Machine-learning estimates, not calculations

[ML-estimated r2SCAN+rVV10] tetragonal Zr3Te(110)/monoclinic SrGa4O7(110) interface (remark: this method failed a lab check: work of separation): work of separation = 2.62 J/m²
[ML-estimated r2SCAN+rVV10] hexagonal Mo2GaC(0001)/hexagonal Nb5N6(10-10) interface: work of separation = 4.52 J/m²